ML-r2SCAN+rVV10 predicts that BaSrPt<sub>2</sub>F<sub>12</sub> [C2/m] has a longitudinal sound speed of 3.4 km/s.
ML-DFT-r2SCAN gives LaRuSi [P213] a reflectance (650 nm) of 55 %.
ML-DFT-r2SCAN gives Zr6RuSn2 [P-62m] an interband ε2 (2 eV) of 18.
ML-r2SCAN shifted to the HSE06 gap predicts that Sr<sub>2</sub>AgF<sub>7</sub> [I4/mcm] has a predicted onset above band gap of 0.12 eV.